crystal	functional	remark	static dielectric constant ε_0
amorphous 78.1ZnO–15SnO2–7Ga2O3 (mol%)	ML-r2SCAN	a learned potential made the glass	13.2
amorphous Sb39Ge18S43	ML-r2SCAN	a learned potential made the glass	21.4
amorphous Hf82Si10Nb8 oxide	ML-r2SCAN	a learned potential made the glass	17.5
amorphous Si0.8Al0.2O0.891N0.672	ML-r2SCAN	a learned potential made the glass	6.65